These calculated values have been blurred a little, so none is exact

When Fe at a site normally held by Ga with B at a site normally held by Ga as its nearest neighbour in wurtzite GaN is calculated with approximate HSE06, the binding energy (positive if they attract) (B_Ga(+1) + Fe_Ga(0) → B_Ga–Fe_Ga(+1)) is 0.26 eV.